Machine-learning estimates, not calculations

monoclinic gallium sesquioxide, B_Ga-Hf_Ga complex / ML-predicted HSE06 / binding energy of the complex (positive means attraction) for neutral defects: 0.19 eV
monoclinic ordered Hf0.5Zr0.5O2 in Pc, monoclinic, In_Hf-Sr_Hf complex, ordered alloy phase / surrogate HSE06 (remark: shallow levels aren't counted) / (0/−1) thermodynamic transition level above the valence band edge: 0.84 eV